Estimates from a network trained on simulations for materials that may not exist:

When Zr on Zn's site in ZnIn2O4 (Fd-3m) (in the growth that favours it most) is calculated with ML-r2SCAN with HSE06 band edges (remark: further charges may be stable), the E_f(q = +1, EF = E_VBM) is -2.00 eV.

When substitutional La on the Ca site (La_Ca) in Ca2MgAs2 (Cmc21, orthorhombic) (in the growth that favours it most) is calculated with ML-r2SCAN+rVV10 with HSE06 band edges (remark: further charges may be stable), the E_f(q = +1, EF = E_VBM) is -0.80 eV.

We ran ML-r2SCAN with HSE06 band edges on substitutional F on the Se site (F_Se) in Ga2Se3 (Cc, monoclinic) (in the growth that favours it most) (remark: further charges may be stable) and found that its E_f(q = +1, EF = E_VBM) is 0.02 eV.

We ran ML-r2SCAN with HSE06 band edges on a Cl antisite on the O site (Cl_O) in Pb2TaO2(SO3)2Cl (P21, monoclinic) (in the growth that favours it most) (remark: further charges may be stable) and found that its E_f(q = +1, EF = E_VBM) is -0.74 eV.